Values estimated by a neural network for materials that may not exist:

tetragonal In2GeTe (001) surface (I-42d, no. 122) / ML-r2SCAN+rVV10 / tensile surface stress averaged over directions 0.41 N/m